1. amorphous Si0.81Y0.19O1.25N0.44: an ML model of a learned potential density (d) 3.06 g cm⁻³